# Predictions of a model fitted to DFT (not simulated directly)

ML-r2SCAN+U+rVV10 run on NiSb2F12 (space group P-1), at 300 K finished: lattice thermal conductivity κl in the absence of isotopic disorder = 2.1 W m-1 K-1
ML-r2SCAN meta-GGA run on PbPt on amorphous HfSiO4 (remark: a learned potential made the glass) finished: rigid work of separation = 0.2 J/m^2
an ML model of the study of a defect (r2SCAN+rVV10, against HSE06's band edges) run on Ca₂In₂S₅ (space group P3̄m1, No. 164), interstitial H atom (remark: further charges may be stable) finished: defect formation enthalpy at mid-gap EF under the growth conditions most favourable to the defect = 0.6 eV
ML-r2SCAN meta-GGA run on YRhAl (space group P4212) finished: electrical resistivity at 300 K = 68 μΩ-cm
ML-GGA-PBEsol run on Pa2PdH2 (space group I4/mmm) finished: electrical resistivity at 300 K = 31 μΩ-cm
ML-r2SCAN+rVV10 with HSE06 band edges run on P42/mnm IrO2(100) on R-3m NaTmS2(0001) (remark: this method failed a lab check; 4f levels left out) finished: electron injection barrier = 2.9 eV
ML-r2SCAN+rVV10 with HSE06 band edges run on Ta₃N₅ (001) (Cmcm)/Si₃N₄ (101̄0) (P31c) finished: valence-band offset (Ta₃N₅ minus Si₃N₄) = 0.2 eV
ML-r2SCAN with HSE06's shift run on non-crystalline 41.5ZrO₂-36.6HfO₂-17.7Al₂O₃-4.3Y₂O₃ (mol%) (remark: a learned potential made the glass; this method failed a lab check) finished: predicted optical band gap (Tauc) = 5.4 eV
ML-r2SCAN meta-GGA run on Si (110) contacted by ScAs, with Al segregation finished: interfacial energy γ = 1.0 J/m^2
ML-r2SCAN meta-GGA run on body-centered cubic molybdenum, platinum dissolved at low concentration finished: heat of solution ΔH_sol from the pure element = 0.3 eV
ML-r2SCAN+rVV10 with HSE06 band edges run on TlBr (110) (Pm3̄m)/KSmS₂ (101̄4) (R3̄m) (remark: 4f levels left out) finished: valence-band offset (TlBr minus KSmS₂) = 0.0 eV
ML-r2SCAN meta-GGA run on C15 Laves phase CeIr₂ finished: plasma frequency = 2.3 eV
ML-r2SCAN+rVV10 run on ThTe₃ homobilayer (remark: this method failed a lab check) finished: work of separation W_sep = 0.29 J/m^2
ML-DD-r2SCANH with spin-orbit coupling run on PuSe₃S₂N (space group P1, No. 1) finished: predicted electronic band gap = 1.5 eV
ML-HSE06 hybrid DFT run on scandium orthoborate (space group R3̄c, No. 167), Si replacing B (remark: further charges may be stable) finished: ε(+1/0) − Ev = 5.0 eV
ML-r2SCAN meta-GGA run on NdAlO3 (space group Pm-3m), neutral O vacancy, O-rich finished: formation enthalpy = 6.7 eV
ML-r2SCAN+rVV10 with HSE06 band edges run on monolayer Sb₂Te₃ in contact with Pb (100) (remark: this method failed a lab check) finished: electron injection barrier = -0.2 eV
ML-HSE06 hybrid DFT run on YZnNO (space group P4/nmm, No. 129), N on the O site (remark: further charges may be stable) finished: ε(+1/0) − Ev = 0.1 eV
ML-r2SCAN meta-GGA run on NiAu₆In (space group P4/mmm, No. 123) finished: plasma frequency = 6.0 eV
ML-HSE06 hybrid DFT run on Rb₃MoN₃ (space group Cmcm, No. 63), W replacing Mo (remark: further charges may be stable) finished: ε(+1/0) − Ev = 0.3 eV
ML-r2SCAN+rVV10 run on TiAl (101)–NiSi₂ (110) interface (remark: this method failed a lab check) finished: W_sep = 3.2 J/m^2
ML-r2SCAN meta-GGA run on Ta₃Ru (space group Fm3̄m, No. 225), (331) surface finished: electron work function = 4.3 eV
ML-r2SCAN+rVV10 run on non-crystalline Zr₀.₇₅Al₀.₂₅O₁.₀₉₉N₀.₅₁₇ (remark: a learned potential made the glass) finished: Young's modulus = 151 GPa
ML-r2SCAN meta-GGA run on Zr5Si3 on BeTe(001) finished: interfacial energy γ = 0.6 J/m^2
ML-RPBE run on ScHf₂Ga₃ (space group Imm2, No. 44), (116) surface finished: RPBE ΔE_ads(*H) = -0.7 eV
ML-r2SCAN meta-GGA run on YSn3 on InAlAs2(001) finished: interfacial energy γ = 0.0 J/m^2
ML-r2SCAN meta-GGA run on cobalt monoselenide (space group P4₂/mmc, No. 131), (101) surface finished: γ_surf = 0.4 J/m^2
ML-r2SCAN+rVV10 run on Bi₂Se₂Cl₇ (space group P4/n, No. 85) finished: predicted electronic band gap = 1.6 eV
ML-r2SCAN meta-GGA run on Cu4FeGe2S7 (space group C2), (100) surface finished: γ_surf = 0.5 J/m^2
ML-r2SCAN meta-GGA run on ScNbF₇ (space group Imma, No. 74), neutral Nb monovacancy, Nb-rich finished: formation enthalpy = 6.9 eV
ML-r2SCAN+rVV10 run on Ba₂HgS₅ (space group Pnma, No. 62) finished: predicted electronic band gap = 1.9 eV
ML-r2SCAN meta-GGA run on Ba₂Ru₂ZnSb₄ (space group Pm, No. 6) finished: formation enthalpy = -0.6 eV per atom